Machine-learning estimates, not calculations

When the interstitial Mn atom with charge +2 in HfSiO4 in I41/amd (zircon-type) is calculated with ML-estimated HSE06, the activation energy for migration is 0.44 eV.
We ran estimated HSE06 on one B atom in place of a host Si atom next to interstitial Be in β-Si3N4 in P63/m and found that its binding energy of the complex formed via B_Si(-1) + Be_i(0) → B_Si–Be_i(-1) is 0.65 eV.
When the Fe_Ga-V_Ga pair with charge -3 in GaAs in F-43m (zinc-blende) is calculated with surrogate HSE06, the migration enthalpy is 2.05 eV.
We ran ML-HSE06 on O on the C sublattice and the Cu_i defect on neighbouring sites in C in Fd-3m and found that its complex binding energy, O_C(0) + Cu_i(0) → O_C–Cu_i(0) is 3.38 eV.
When Sr on La's site next to Zn on Al's site in rhombohedral LaAlO3 is calculated with estimated HSE06, the binding energy with pair and constituents neutral is 0.5 eV.
We ran surrogate HSE06 on the As_O-H_i complex in baddeleyite-type HfO2 and found that its binding energy (positive if they attract) (As_O(+3) + H_i(+1) → As_O–H_i(+4)) is -0.15 eV.
When the -2 state of vacancy-mediated Ni_Zr (V_Zr partner) in ZrO2 (monoclinic) is calculated with ML-r2SCAN, the activation energy for migration is 2.87 eV.
When a complex of the Nb-on-Si substitution and N occupying one O site at nearest-neighbour separation in α-quartz SiO2 is calculated with estimated HSE06 (remark: shallow levels aren't counted), the ε(+2/+1) − E_V is 0.05 eV.
We ran estimated HSE06 on a nearest-neighbor pair of a Cu interstitial and a Li atom occupying a Zn site in zinc-blende ZnTe and found that its binding energy of the 0 complex is 0.59 eV.
When Y on the In sublattice directly beside a single Sc atom replacing In in InGaZnO4 in P2/m (an ordered alloy) is calculated with ML-estimated HSE06, the energy lowering upon pairing, Sc_In(0) + Y_In(0) → Sc_In–Y_In(0) is 0.1 eV.
We ran estimated HSE06 on a missing As atom next to an extra, interstitial Co atom in CuAu-I ordered InGaAs2 in P-4m2 (an ordered alloy) and found that its neutral binding energy is 0.48 eV.
When Fe on In's site next to Mg on In's site in bixbyite In2O3 in Ia-3 is calculated with ML-predicted HSE06, the binding energy at E_F = mid-gap is 0.02 eV.
When interstitial antimony diffusion in BeO in P63mc (wurtzite, charge +3) is calculated with ML-estimated r2SCAN, the migration barrier is 2.47 eV.
We ran ML-predicted HSE on the complex formed by a substitutional germanium dopant and an interstitial vanadium atom in diamond cubic Si in Fd3̄m and found that its Eb (energy released on pairing) for neutral pair from neutral constituents is 0.03 eV.
We ran ML-estimated HSE06 on a Ni_i interstitial beside F on the O site in rutile (TiO2) (remark: shallow levels aren't counted) and found that its +3/+2 level, VBM-referenced is 1.74 eV.
We ran ML-predicted HSE06 on a nearest-neighbor pair of Sc in place of one Zn atom and Re at a Zn site in wurtzite ZnO in P63mc (remark: shallow levels aren't counted) and found that its ε(+3/+2) above the valence band maximum is 1.48 eV.
We ran estimated HSE06 on Sb replacing an Al atom beside Ga at an Al site in α-Al2O3 in R-3c and found that its binding energy at E_F = the valence band's top is -0.1 eV.
When the 1NN complex of B on the Ga sublattice with the Cl-on-O substitution in monoclinic Ga2O3 is calculated with surrogate HSE06, the binding energy with pair and constituents neutral is 0.84 eV.
When Br_F bound to a nearest-neighbour F vacancy in the -1 charge state in CaF2 (fluorite-type) is calculated with ML-r2SCAN, the migration enthalpy is 2.89 eV.
When a missing O atom next to a Li interstitial in A-type La2O3 is calculated with ML-HSE06, the neutral-state association energy is 0.46 eV.
We ran estimated HSE06 on S substituting for N as a nearest neighbour of the Y_Al substitutional defect in wurtzite AlN and found that its defect-pair binding energy for S_N(+1) + Y_Al(0) → S_N–Y_Al(+1) is -0.08 eV.
When C_O + V_O complex in the 0 charge state in ZrSiO4 in I41/amd (zircon-type) is calculated with ML-estimated r2SCAN, the migration barrier is 2.58 eV.
We ran ML-estimated r2SCAN on Be_Al with a neighbouring V_Al in Al (fcc) and found that its migration enthalpy is 0.97 eV.
We ran ML-estimated r2SCAN on mobile interstitial Pd carrying total charge 0 in YF3 in Pnma (orthorhombic) and found that its rate-limiting migration barrier is 0.8 eV.